Estimates from a network trained on simulations for known or invented materials (not first-principles results)

[ML-r²SCAN+rVV10] Ba5Se4Te (space group Cmcm): average electron effective mass = 0.44 m_0
[ML-r²SCAN+rVV10 with HSE06 band edges] Ga2InP3 (space group Cc), interstitial P, in the growth that favours it most (remark: further charges may be stable): formation energy ΔE_f with the Fermi level at the center of the bandgap = 3.32 eV
[ML-r2SCAN meta-GGA] GeY2 (space group Pmma), (100) facet: work function = 3.08 eV
[ML-r²SCAN+rVV10] amorphous SiAsTe (atomic ratio Si:As:Te = 11:27:62) (remark: a learned potential made the glass): formation energy = 0.08 eV atom⁻¹
[ML-r²SCAN+rVV10] amorphous AgGeTe (atomic ratio Ag:Ge:Te = 16:21:63) (remark: a learned potential made the glass): ρ = 6.15 g/cm^3
[ML-r2SCAN meta-GGA] Hf2Sc4V3CrGe8Ir (space group R3m), (0001) surface: work function = 3.71 eV
[ML-r²SCAN+rVV10] AlCr2InSe6 (space group P213): estimated band gap = 0.87 eV
[ML-HSE06+SOC] In0.875Ga0.125As/AlP on In0.0625Al0.9375Sb(001) (remark: this method failed a lab check): VBO (first layer relative to the second layer) = 0.35 eV
[ML-r²SCAN+U] Ba2F11V2Y (space group P212121), at 300 K: isotope-pure lattice thermal conductivity (LTC) = 1.03 W/(m·K)
[ML-r²SCAN with HSE06 band edges] S3SnSr (space group Pnma), Ba-for-Sr substitution (remark: further charges may be stable): (+/0) charge transition level above the VBM = 0.05 eV
[ML-r2SCAN meta-GGA] Mg solute in Al at 700 K: free energy of solute segregation to grain boundaries = -0.31 eV
[an ML model of a dielectric-dependent hybrid+SOC] LaxY1−xScO3 (x = 0.5)/Ba0.5Sr0.5Zr0.25Ti0.75O3 interface, coherently strained to (001)-oriented GdScO3 (remark: this method failed a lab check): VBO (first layer relative to the second layer) = -0.04 eV
[ML-HSE06 hybrid DFT] AlDyGaO6Tb (space group P-1): static dielectric constant = 17.6
[ML-r²SCAN+U+rVV10] Cl10K4Mn3 (space group I4/mmm): average electron effective mass = 2.04 m_0
[ML-HSE06+SOC] In0.5Al0.1875Ga0.3125As/Al0.4375Ga0.5625As0.0625Sb0.9375 interface, coherently strained to (001)-oriented GaSb (remark: this method failed a lab check): VBO (first layer relative to the second layer) = -0.31 eV
[ML-r²SCAN+rVV10] CsTe2Tl3 (space group Immm): rigidity modulus = 7.6 GPa